Predictions of a model fitted to DFT for known or invented materials (not simulated directly):

[ML-r2SCAN meta-GGA] GaHSnSr (P3m1): mh = 0.217 m0
[ML-HSE06 with spin-orbit coupling where it matters, averaged at 300 K, over all directions] AsCd2Ge2P3 (P1): average effective mass of holes with the HSE06 hybrid functional = 0.317 m0